These calculated values have been blurred a little, so none is exact.

This section concerns interstitial hydrogen paired with antisite gallium on the zinc sublattice (H_i–Ga_Zn) in InGaZnO4 (P2/m, an ordered alloy), whose binding energy (positive = bound) for neutral defects in approximate HSE06 is -0.59 eV.
Going by approximate r²SCAN, the ΔE_seg (GaAs bulk → interface) for Be in place of Ga or In at the interface of In0.5Ga0.5P on GaAs(001) (0.78×10¹⁴ per cm²) should be about -0.05 eV.
We report the approximate r²SCAN energy barrier for three-dimensional migration for Zr migration by the interstitial mechanism in CaF2 (Fm-3m, fluorite-type, charge +2, unpaired electrons: 2) (remark: r2SCAN's barrier changed by -0.58 eV from the smaller supercell to the larger, so it may not be converged in the cell's size; The lowest form's or the saddle's largest moves, in the smaller cell and then in HSE06, add up to over 0.8 Å, so HSE06's value is less sure) as about 3.40 eV.
Within the approximate r2SCAN+rVV10 with HSE06 band edges approximation, the barrier height ΦBp for the 1L-GaSe/NiSi2(111) interface (remark: this method failed a lab check: a barrier's change between two contacts, against spectra) takes the value 1.90 eV.
